These calculated values have been blurred a little, so none is exact

monoclinic HfO2, first-neighbour pair formed by an extra O atom between lattice sites and the O_i defect by approximate HSE06 (remark: O_i–O_i(-4) may not be converged) => (-2/-4) level measured from the valence band maximum 3.34 eV